# Machine-learning estimates for materials that may not exist (not first-principles results)

Substitutional Co on the Sn site in SnS2 (#164) was studied in ML-r2SCAN+rVV10 with HSE06 band edges (remark: further charges may be stable), where its acceptor ionization energy (0/-) equals 1.25 eV. Within ML-hybrid DFT (HSE06), substitutional N on the O site in Y2(CO3)3 (#199) (remark: further charges may be stable) is found to have an acceptor ionization energy (0/-) of 3.15 eV. Within ML-DD-RSH-CAM, P vacancy in CdGeSbP (I212121) (remark: further charges may be stable) is found to have an acceptor ionization energy (0/-) of 0.18 eV. Within ML-r2SCAN with HSE06 band edges, a F interstitial in CuCd2F8 (#12) (remark: further charges may be stable) is found to have an acceptor ionization energy (0/-) of 1.64 eV. Within ML-DD-RSH-CAM, an Ag monovacancy in Y3AgSiS7 (#173) (remark: further charges may be stable) is found to have an acceptor ionization energy (0/-) of 0.64 eV. Within ML-hybrid DFT (HSE06), Se on the Sr site in Sr2GeSe4 (#4) (remark: further charges may be stable) is found to have an acceptor ionization energy (0/-) of 1.51 eV. Within ML-r2SCAN with HSE06 band edges, substitutional Li on the Mg site in ordered Mg0.5Cd0.5SiP2 (#82) (remark: further charges may be stable) is found to have an acceptor ionization energy (0/-) of 0.18 eV. Within ML-hybrid DFT (HSE06), N on Te's site in Ag2GeTe2S (Cmc21) (remark: further charges may be stable) is found to have an acceptor ionization energy (0/-) of 0.08 eV. Within ML-r2SCAN+rVV10 with HSE06 band edges, substitutional In on the Cd site in K2CdSnTe4 (#121) (remark: further charges may be stable) is found to have an acceptor ionization energy (0/-) of 1.38 eV. Within ML-r2SCAN with HSE06 band edges, a N monovacancy in MgZrN2 (#33) (remark: further charges may be stable) is found to have an acceptor ionization energy (0/-) of 3.44 eV. Sc on the Te site in ScTeSe (#12) was studied in ML-hybrid DFT (HSE06) (remark: further charges may be stable), where its acceptor ionization energy (0/-) equals 0.65 eV. Within ML-r2SCAN with HSE06 band edges, S on the Cd site in Y2CdS4 (#119) (remark: further charges may be stable) is found to have an acceptor ionization energy (0/-) of 1.30 eV. Within ML-hybrid DFT (HSE06), substitutional Mn on the In site in Na3Tm2InSe6 (#12) (remark: further charges may be stable; 4f levels left out) is found to have an acceptor ionization energy (0/-) of 0.60 eV. Substitutional N on the S site in kesterite Cu2ZnSnS4 was studied in ML-DD-RSH-CAM (remark: further charges may be stable), where its acceptor ionization energy (0/-) equals 1.24 eV. Within ML-DD-RSH-CAM, substitutional In on the Ge site in GeSb2O6 (#15) (remark: further charges may be stable) is found to have an acceptor ionization energy (0/-) of 1.46 eV. Substitutional C on the As site in ZnAs2 (#96) was studied in ML-DD-RSH-CAM (remark: further charges may be stable), where its acceptor ionization energy (0/-) equals 0.22 eV.